{"compound": "C₁₂H₆N₂S₃", "space_group": "P1̄, No. 2", "method": "ML-r²SCAN+rVV10", "electron effective mass m* [m_e]": 4.5}
{"compound": "barium orthoborate (Ba₃(BO₃)₂)", "space_group": "Pnnm, No. 58", "method": "ML-HSE06", "electronic contribution to the dielectric constant": 2.96}
{"compound": "Al₃BiB₃AsO₁₃", "space_group": "C2, No. 5", "method": "ML-DD-r²SCANH", "predicted band gap Eg [eV]": 6.05}
{"compound": "Hf5CoSb3", "space_group": "P63/mcm", "method": "ML-r2SCAN", "orientation-averaged linear expansion coefficient α(300 K) [10⁻⁶/K]": 9.9}